Output of a DFT surrogate for real and hypothetical materials.

Formula	Method	Remark	Result
Ga2Si2O7/GaN heterojunction	ML-r2SCAN with hybrid band edges	a learned potential made the glass; this method failed a lab check	conduction-edge offset (Ga2Si2O7 relative to GaN) 2.03 eV
Zr0.7Ge0.3O2/4H-SiC heterojunction	ML-r2SCAN with hybrid band edges	a learned potential made the glass; this method failed a lab check	conduction-edge offset (Zr0.7Ge0.3O2 relative to 4H-SiC) 0.61 eV
amorphous Ra0.7Si0.3O1.3 on GaN	ML-r2SCAN with hybrid band edges	a learned potential made the glass; this method failed a lab check	conduction-edge offset (Ra0.7Si0.3O1.3 relative to GaN) 1.57 eV
Ta0.6Ba0.4O1.9/Si heterojunction	ML-r2SCAN with hybrid band edges	a learned potential made the glass; this method failed a lab check	conduction-edge offset (Ta0.6Ba0.4O1.9 relative to Si) 1.27 eV
Hf2Pr2O7/GaSb heterojunction	ML-r2SCAN with hybrid band edges	a learned potential made the glass; this method failed a lab check; 4f levels left out	conduction-edge offset (Hf2Pr2O7 relative to GaSb) 2.32 eV
Nd0.9In0.1O1.5/SiGe heterojunction	ML-r2SCAN with hybrid band edges	a learned potential made the glass; this method failed a lab check; 4f levels left out	conduction-edge offset (Nd0.9In0.1O1.5 relative to SiGe) 1.66 eV
B0.5Ge0.5O1.5N0.17/GaN heterojunction	ML-r2SCAN with hybrid band edges	a learned potential made the glass; this method failed a lab check	conduction-edge offset (B0.5Ge0.5O1.5N0.17 relative to GaN) 2.27 eV
Si0.9Sn0.1O2/1L-MoS2 heterojunction	ML-r2SCAN with hybrid band edges	a learned potential made the glass; this method failed a lab check	conduction-edge offset (Si0.9Sn0.1O2 relative to MoS2) 2.09 eV
Ho0.9Be0.1O1.45/GaN heterojunction	ML-r2SCAN with hybrid band edges	a learned potential made the glass; this method failed a lab check; 4f levels left out	conduction-edge offset (Ho0.9Be0.1O1.45 relative to GaN) 1.39 eV
amorphous Zr0.7Sc0.3O1.85 on In2AsP	ML-r2SCAN with hybrid band edges	a learned potential made the glass; this method failed a lab check	conduction-edge offset (Zr0.7Sc0.3O1.85 relative to In2AsP) 2.62 eV
Y0.8Ge0.2O1.4/GaN heterojunction	ML-r2SCAN with hybrid band edges	a learned potential made the glass; this method failed a lab check	conduction-edge offset (Y0.8Ge0.2O1.4 relative to GaN) 1.37 eV
amorphous Si0.6Al0.4N1.2 on monolayer WSe2	ML-r2SCAN with hybrid band edges	a learned potential made the glass; this method failed a lab check	conduction-edge offset (Si0.6Al0.4N1.2 relative to WSe2) 1.10 eV
Hf0.6Lu0.4O1.8/Si heterojunction	ML-r2SCAN with hybrid band edges	a learned potential made the glass; this method failed a lab check	conduction-edge offset (Hf0.6Lu0.4O1.8 relative to Si) 1.66 eV
Hf0.7Y0.3O1.85/GaAs heterojunction	ML-r2SCAN with hybrid band edges	a learned potential made the glass; this method failed a lab check	conduction-edge offset (Hf0.7Y0.3O1.85 relative to GaAs) 2.06 eV
amorphous Zn0.6Mo0.4O1.4 on 4H-SiC	ML-r2SCAN with hybrid band edges	a learned potential made the glass; this method failed a lab check	conduction-edge offset (Zn0.6Mo0.4O1.4 relative to 4H-SiC) -0.37 eV
amorphous Tb2O3 on monolayer MoS2	ML-r2SCAN with hybrid band edges	a learned potential made the glass; this method failed a lab check; 4f levels left out	conduction-edge offset (Tb2O3 relative to MoS2) 3.25 eV
amorphous Si0.8In0.2O1.9 on InP	ML-r2SCAN with hybrid band edges	a learned potential made the glass; this method failed a lab check	conduction-edge offset (Si0.8In0.2O1.9 relative to InP) 2.45 eV
Ca0.9Pr0.1O1.05/GaN heterojunction	ML-r2SCAN with hybrid band edges	a learned potential made the glass; this method failed a lab check; 4f levels left out	conduction-edge offset (Ca0.9Pr0.1O1.05 relative to GaN) 1.03 eV
Zr0.8B0.2O1.63N0.18/4H-SiC heterojunction	ML-r2SCAN with hybrid band edges	a learned potential made the glass; this method failed a lab check	conduction-edge offset (Zr0.8B0.2O1.63N0.18 relative to 4H-SiC) 0.29 eV
Ti0.9Sr0.1O1.9/1L-WSe2 heterojunction	ML-r2SCAN with hybrid band edges	a learned potential made the glass; this method failed a lab check	conduction-edge offset (Ti0.9Sr0.1O1.9 relative to WSe2) 0.01 eV
Si0.9Sn0.1O2/SiGe heterojunction	ML-r2SCAN with hybrid band edges	a learned potential made the glass; this method failed a lab check	conduction-edge offset (Si0.9Sn0.1O2 relative to SiGe) 2.48 eV
Al0.8Ge0.2O0.97N0.42/Si3Ge heterojunction	ML-r2SCAN with hybrid band edges	a learned potential made the glass; this method failed a lab check	conduction-edge offset (Al0.8Ge0.2O0.97N0.42 relative to Si3Ge) 1.16 eV
BNbO4/1L-WS2 heterojunction	ML-r2SCAN with hybrid band edges	a learned potential made the glass; this method failed a lab check	conduction-edge offset (BNbO4 relative to WS2) 0.30 eV
Y0.6Mg0.4O0.79N0.34/1L-MoTe2 heterojunction	ML-r2SCAN with hybrid band edges	a learned potential made the glass; this method failed a lab check	conduction-edge offset (Y0.6Mg0.4O0.79N0.34 relative to MoTe2) 2.14 eV
amorphous Lu2O3 on 3C-SiC	ML-r2SCAN with hybrid band edges	a learned potential made the glass; this method failed a lab check	conduction-edge offset (Lu2O3 relative to 3C-SiC) 2.71 eV
Al0.7Hf0.3O1.65/4H-SiC heterojunction	ML-r2SCAN with hybrid band edges	a learned potential made the glass; this method failed a lab check	conduction-edge offset (Al0.7Hf0.3O1.65 relative to 4H-SiC) 1.12 eV
Ta2Te5/SiGe3 heterojunction	ML-r2SCAN with hybrid band edges	a learned potential made the glass; this method failed a lab check	conduction-edge offset (Ta2Te5 relative to SiGe3) 1.27 eV
Y0.6Ga0.4O1.5/1L-MoSe2 heterojunction	ML-r2SCAN with hybrid band edges	a learned potential made the glass; this method failed a lab check	conduction-edge offset (Y0.6Ga0.4O1.5 relative to MoSe2) 2.03 eV
Zr0.9Ba0.1O1.9/InAlAs2 heterojunction	ML-r2SCAN with hybrid band edges	a learned potential made the glass; this method failed a lab check	conduction-edge offset (Zr0.9Ba0.1O1.9 relative to InAlAs2) 1.45 eV
Ga2Zn2O5/4H-SiC heterojunction	ML-r2SCAN with hybrid band edges	a learned potential made the glass; this method failed a lab check	conduction-edge offset (Ga2Zn2O5 relative to 4H-SiC) -1.35 eV
Tm0.9Nb0.1O1.6/Si3Ge heterojunction	ML-r2SCAN with hybrid band edges	a learned potential made the glass; this method failed a lab check; 4f levels left out	conduction-edge offset (Tm0.9Nb0.1O1.6 relative to Si3Ge) 1.75 eV
Al2Si2O7/GaAs heterojunction	ML-r2SCAN with hybrid band edges, after melting in r2SCAN	this method failed a lab check	conduction-edge offset (Al2Si2O7 relative to GaAs) 3.30 eV